Output of a DFT surrogate for real and hypothetical materials (not first-principles results).

Mn(S2)F2 [P-1, No. 2] | ML-r²SCAN+rVV10 | minimum phonon thermal conductivity 0.784 W/mK
CsCrPS6 [I-4, No. 82] | ML-r²SCAN+rVV10 | minimum phonon thermal conductivity 0.368 W/mK
Ag3VSe4 [P-43m] | ML-r²SCAN+rVV10 | minimum phonon thermal conductivity 0.302 W/mK
NdPdSbO6 [P-31c] | ML-r2SCAN meta-GGA | minimum phonon thermal conductivity 1.22 W/mK
Hf4PdIr [Cm, No. 8] | ML-r2SCAN meta-GGA (remark: probably metallic, and in good metals electrons carry most of the heat) | minimum phonon thermal conductivity 0.573 W/mK
Nb3Mg [Pm-3n, No. 223] | ML-r2SCAN meta-GGA (remark: probably metallic, and in good metals electrons carry most of the heat) | minimum phonon thermal conductivity 0.801 W/mK
Rb2Na9Fe8Mo4O28 [Cmmm] | ML-r²SCAN+U | minimum phonon thermal conductivity 1.43 W/mK
SnGeSe3 [R-3, No. 148] | ML-r²SCAN+rVV10 | minimum phonon thermal conductivity 0.369 W/mK